Estimates, from a fitted model

# ML-estimated band gap [eV]; ML-estimated optical dielectric constant; ML-estimated energy of formation [eV/atom]
Rb₂Al₂GeS₆ (space group No. 9) is 3.43 3.86 -1.27
Zn0.15Be1.85GeO4 is 6.28 2.85 -2.59
Rb₂KBiCl₆ is 3.28 2.96 -1.75
Li3WBrO4 is 4.89 2.97 -2.25
Rb2Dy2NiSi3S11 is 2.24 4.67 -1.38
ZnBe₂N₂ is 3.57 4.92 -0.86
KLa₂Dy₃Be₂O₁₀ is 5.39 3.94 -3.51
PtNb₂S₆ is 0.76 16.2 -0.90
In₀.₁₅Ga₀.₈₅NO₀.₀₅₂ is 2.76 5.1 -0.65
Ag₂ZrF₂(TeO₃)₂ is 3.07 4.20 -1.78
Li₂CdSn₀.₁₅Si₀.₈₅S₄ is 3.44 4.43 -1.12
NdLuS₂.₄Se₀.₆ is 2.09 6.6 -2.31
MgCd₀.₉₅Mn₀.₀₅Si₂P₄ (space group No. 82) is 2.14 8.5 -0.41
In₀.₉₄Ga₀.₀₆P is 1.44 9.3 -0.35
Ba₂Al₆FeTe₄O₂₄ is 3.11 3.15 -2.46
Hf₀.₈₉Fe₀.₁₁O₂ is 3.86 4.42 -3.59
Sb2S0.03Te2.97 is 0.27 48.0 -0.12
CdSe₀.₉₂S₀.₀₈ is 1.74 6.1 -0.73
CeFeO₂.₇₆S₀.₂₄ is 1.86 5.2 -2.75
Sr₁.₈Ba₁.₂N₀.₉₂O₀.₀₆Sb is 1.11 8.3 -1.09
Zn₀.₉₉Tl₀.₀₁Bi₂O₆ is 1.65 6.1 -1.09
La₄InPS₉ is 2.41 6.2 -1.84
Ge2SiPbSe6 is 1.72 8.9 -0.44
Sc(ClO₃)₃ is 6.59 2.80 -0.69
La₂Se₂S is 2.21 7.2 -2.38
Mo₀.₈W₀.₂O₃ is 2.71 5.4 -1.98
Lu₀.₂Tb₀.₈PO₄ is 8.02 3.06 -3.40
Y0.6Sc0.4N is 1.43 8.8 -2.04
SbS₃ is 1.87 8.3 -0.22
LiSr0.04Eu0.96H3 is 1.53 6.1 -0.63
Cu₁.₆Ag₀.₄BeSnS₄ is 1.76 6.9 -0.60
K7Nb0.94V0.06As4 is 1.16 5.7 -0.61